These calculated values have been blurred a little, so none is exact

We ran approximate HSE06 on the nearest-neighbour pair of Nb on the Zr sublattice and Ca on the Zr sublattice in monoclinic ZrO2 and found that its ε(-1/-2) − E_V is 4.43 eV.
We ran approximate HSE06 on a lanthanum atom occupying a hafnium site paired with substitutional yttrium on the zirconium sublattice in HfZrO4 in Pc (an ordered alloy) and found that its binding energy for all-neutral constituents is 1.65 eV.
We ran approximate HSE06 on the C-on-Si substitution and O occupying one C site on neighbouring sites in 4H-SiC in P63mc and found that its fixed-charge binding energy (q = +1) is 2.15 eV.
When a single Zr atom replacing Al directly beside Ca at a site normally held by Al in alpha-Al2O3 is calculated with approximate HSE06, the ε(+1/0) referenced to the valence band edge is 0.56 eV.
We ran approximate HSE06 on Sc on Hf's site next to Ta on Hf's site in o-HfO2 in Pca21 and found that its binding energy for Sc_Hf(-1) + Ta_Hf(+1) → Sc_Hf–Ta_Hf(0) is 0.49 eV.
When C replacing a Si atom next to Hf substituting for Si in beta-Si3N4 is calculated with approximate HSE06, the -2/-3 level relative to the VBM is 4.52 eV.
When S on the O site paired with substitutional Zr on the Si sublattice in quartz (SiO2) in P3221 is calculated with approximate HSE06, the neutral binding energy is -0.34 eV.
When Cl migration by the interstitial mechanism in WS2 in P63/mmc (bulk 2H, charge +1) is calculated with approximate r2SCAN, the migration barrier (within the (0 0 1) plane) is 0.28 eV.
We ran approximate r2SCAN on Ta(i)^+1 in Si in Fd-3m (diamond-cubic, unpaired electrons: 2) and found that its migration barrier (in all three dimensions) is 2.02 eV.
When diffusing Zn interstitials in the +2 charge state in rutile SnO2 is calculated with approximate HSE06 (remark: The lowest form's or the saddle's largest moves, in the smaller cell and then in HSE06, add up to over 0.8 Å, so HSE06's value is less sure), the energy barrier for diffusion (excluding formation) (along [0 0 1]) is 0.25 eV.
We ran approximate HSE06 on a single N atom replacing O as a nearest neighbour of Fe occupying one Ga site in beta-Ga2O3 in C2/m (remark: the host may rearrange around Fe_Ga–N_O(+4); Fe_Ga–N_O(+4) may not be converged) and found that its energy gain upon Fe_Ga(0) + N_O(+4) → Fe_Ga–N_O(+4) is -0.22 eV.
We ran approximate HSE06 on Si at a site normally held by Ga and Si on the Ga sublattice side by side in zinc-blende GaP in F-43m and found that its stabilization energy of the pair in Si_Ga(+1) + Si_Ga(+1) + e⁻ → Si_Ga–Si_Ga(+1) is 0.3 eV.
When the N vacancy with B occupying one Al site as its nearest neighbour in wurtzite AlN in P63mc is calculated with approximate HSE06 (remark: B_Al–v_N can rearrange into a lower defect), the transition level above valence band (+2/+1) is 1.28 eV.
When F on the O sublattice immediately neighbouring Al on the Y sublattice in C-type Y2O3 is calculated with approximate HSE06, the binding energy of the complex formed via Al_Y(+1) + F_O(+1) → Al_Y–F_O(+2) is 0.46 eV.
We ran approximate r2SCAN on the Mg_Ti–V_Ti complex in TiC (rock-salt) (remark: The search reached its limit of time before it had tried every likely hop, so a lower path is likelier than usual; In r2SCAN the search met a form with two or more host atoms on other elements' sites, 3.7 eV under the path's top; The C atoms round a vacancy of Ti can bond to each other in many ways, of which a search meets only some) and found that its long-range migration barrier (in all three dimensions) is 6.05 eV.
When the +3 state of N_i in crystalline InGaZnO4, with Ga and Zn ordered in rows is calculated with approximate HSE06, the migration enthalpy (along [0 1 0]) is 0.91 eV.
We ran approximate HSE06 on P occupying one N site next to the Mn_Ga substitutional defect in wurtzite GaN and found that its binding energy with pair and constituents neutral is 0.88 eV.
We ran approximate HSE06 on the Mg_Al substitutional defect adjacent to one Si atom in place of a host Al atom in rhombohedral LaAlO3 in R-3c and found that its binding energy for Mg_Al(-1) + Si_Al(+1) → Mg_Al–Si_Al(0) is -0.09 eV.
We ran approximate HSE06 on a nearest-neighbor pair of a H atom at an interstitial site and a vacant O site in wurtzite ZnO (remark: the atom fills the vacancy) and found that its binding energy of the pair in charge state +1 is 1 eV.
When interstitial As with charge +5 in LiTaO3 (rhombohedral) is calculated with approximate HSE06 (remark: The lowest form's or the saddle's largest moves, in the smaller cell and then in HSE06, add up to over 0.8 Å, so HSE06's value is less sure), the energy barrier for diffusion (excluding formation) (in all three dimensions) is 3.19 eV.
When the C_B-C_N complex in hexagonal BN is calculated with approximate HSE06, the binding energy (positive if they attract) (Fermi level at the conduction band's bottom) is 1.03 eV.
When Ga on Ti's site next to Nb on Ti's site in rutile TiO2 is calculated with approximate HSE06 (remark: sensitive to the host's soft mode), the ε(0/-1) referenced to the valence band edge is 3.1 eV.
We ran approximate r2SCAN on interstitial Au atoms carrying total charge +1 in In2O3 (bixbyite) and found that its migration enthalpy (in all three dimensions) is 1.19 eV.
We ran approximate HSE06 on the In_Ge-P_Ge complex in germanium and found that its binding energy evaluated at the valence band's top is 1.11 eV.